Estimated by a model fitted to DFT

Q: What does ML-HSE06 hybrid DFT give for Si incorporated on the N sublattice complexed with Cd incorporated on the B sublattice in BN in F4̄3m?
A: The complex binding energy (Cd_B′ + Si_N′ -> (Cd_B-Si_N)′′, > 0 is attractive) is -1.04 eV.

Task: estimate the ML-predicted HSE06 hybrid DFT result for P incorporated on the Si sublattice complexed with In incorporated on the Si sublattice in zircon-type ZrSiO₄.
Answer: complex binding energy (In_Si× + P_Si• -> (In_Si-P_Si)•, > 0 is attractive) 0.19 eV

Task: estimate the estimated HSE06 hybrid DFT result for an interstitial C atom complexed with As incorporated on the Ti sublattice in anatase TiO₂ in I4₁/amd.
Answer: complex binding energy (As_Ti• + Cᵢ•••• -> (As_Ti-Cᵢ)•••••, > 0 is attractive) 0.14 eV

Q: What does ML-HSE06 hybrid DFT give for Mo on Hf's site next to Si on Hf's site in monoclinic HfO2 in P21/c?
A: The complex binding energy (Mo_Hf•• + Si_Hf× -> (Mo_Hf-Si_Hf)••, > 0 is attractive) is 0.7 eV.

Task: estimate the ML-HSE06 hybrid DFT result for a vacancy of S next to interstitial Fe in 2H-MoS2 in P63/mmc.
Answer: complex binding energy (V_S′ + Feᵢ• -> (V_S-Feᵢ)×, > 0 is attractive) 2.1 eV

Task: estimate the surrogate HSE06 hybrid DFT result for W incorporated on the Zr sublattice complexed with As incorporated on the Zr sublattice in baddeleyite (ZrO₂).
Answer: complex binding energy (As_Zr′ + W_Zr• -> (As_Zr-W_Zr)×, > 0 is attractive) 0.46 eV

Q: What does ML-HSE06 hybrid DFT give for F on O's site next to interstitial Co in θ-Al2O3 in C2/m?
A: The complex binding energy (neutral pair from neutral constituents, > 0 is attractive) is 1.71 eV.

Q: What does ML-estimated HSE06 hybrid DFT give for In incorporated on the Ge sublattice complexed with As incorporated on the Si sublattice in zinc-blende SiGe (ordered alloy phase)?
A: The complex binding energy (As_Si• + In_Ge′ -> (As_Si-In_Ge)×, > 0 is attractive) is 0.65 eV.

Task: estimate the ML-predicted HSE06 hybrid DFT result for an O monovacancy complexed with Y incorporated on the Ti sublattice in antiferrodistortive SrTiO₃.
Answer: complex binding energy (E_F at midgap, > 0 is attractive) -0.13 eV

Task: estimate the ML-HSE06 hybrid DFT result for an interstitial O atom complexed with an interstitial Na atom in alpha-Ge.
Answer: complex binding energy (neutral pair from neutral constituents, > 0 is attractive) 0.37 eV

Q: What does estimated HSE06 hybrid DFT give for Ag on C's site next to interstitial Cl in C in Fd-3m?
A: The complex binding energy (Ag_C′′ + Clᵢ× -> (Ag_C-Clᵢ)′′, > 0 is attractive) is 3.91 eV.

Q: What does surrogate HSE06 hybrid DFT give for interstitial Si complexed with substitutional Ag in diamond cubic Si in Fd3̄m?
A: The complex binding energy (Ag_Si× + Siᵢ× -> (Ag_Si-Siᵢ)×, > 0 is attractive) is 3.09 eV.

Task: estimate the surrogate HSE06 hybrid DFT result for Ti incorporated on the C sublattice complexed with Co incorporated on the C sublattice in 4H-SiC.
Answer: complex binding energy (Co_C× + Ti_C× -> (Co_C-Ti_C)×, > 0 is attractive) 0.54 eV

Task: estimate the ML-predicted HSE06 hybrid DFT result for Se incorporated on the O sublattice complexed with Be incorporated on the Si sublattice in sinoite (Si₂N₂O).
Answer: complex binding energy (neutral pair from neutral constituents, > 0 is attractive) 3.18 eV

Q: What does estimated HSE06 hybrid DFT give for Si incorporated on the S sublattice complexed with C incorporated on the S sublattice in tungstenite (WS₂) in P6₃/mmc?
A: The complex binding energy (C_S′ + Si_S′ -> (C_S-Si_S)′′, > 0 is attractive) is 0.43 eV.

Q: What does ML-estimated HSE06 hybrid DFT give for Ta incorporated on the Cu sublattice complexed with As incorporated on the O sublattice in Cu₂O in Pn3̄m?
A: The complex binding energy (E_F at midgap, > 0 is attractive) is 1.64 eV.

Task: estimate the ML-predicted HSE06 hybrid DFT result for Cd on Ga's site next to P on O's site in β-Ga2O3 in C2/m.
Answer: complex binding energy (Cd_Ga′ + P_O••••• -> (Cd_Ga-P_O)••••, > 0 is attractive) 2.63 eV

Task: estimate the surrogate HSE06 hybrid DFT result for an interstitial Na atom complexed with Be incorporated on the Ga sublattice in wurtzite GaN in P6₃mc.
Answer: complex binding energy (Be_Ga′ + Naᵢ• -> (Be_Ga-Naᵢ)×, > 0 is attractive) 0.85 eV

Task: estimate the surrogate HSE06 hybrid DFT result for an interstitial Cu atom complexed with Sn incorporated on the W sublattice in 2H-WSe₂.
Answer: complex binding energy (Sn_W′ + Cuᵢ• -> (Sn_W-Cuᵢ)×, > 0 is attractive) 0.47 eV

Q: What does ML-estimated HSE06 hybrid DFT give for Zr on Al's site next to interstitial Na in wurtzite AlN in P63mc?
A: The complex binding energy (neutral pair from neutral constituents, > 0 is attractive) is 1.52 eV.

Task: estimate the ML-estimated HSE06 hybrid DFT result for an interstitial Be atom complexed with Ti incorporated on the Si sublattice in β-Si₃N₄.
Answer: complex binding energy (E_F at the CBM, > 0 is attractive) 0.37 eV

Q: What does ML-estimated HSE06 hybrid DFT give for Sr on Ga's site next to interstitial Cr in zinc-blende GaSb in F-43m?
A: The complex binding energy (neutral pair from neutral constituents, > 0 is attractive) is 0.9 eV.

Task: estimate the surrogate HSE06 hybrid DFT result for Zr on In's site next to a vacancy of As in CuAu-I ordered InGaAs2 in P-4m2 (an ordered alloy).
Answer: complex binding energy (neutral pair from neutral constituents, > 0 is attractive) 0.02 eV

Task: estimate the surrogate HSE06 hybrid DFT result for an interstitial H atom complexed with Sr incorporated on the Si sublattice in alpha-quartz SiO₂.
Answer: complex binding energy (Sr_Si× + Hᵢ• -> (Sr_Si-Hᵢ)•, > 0 is attractive) 2.14 eV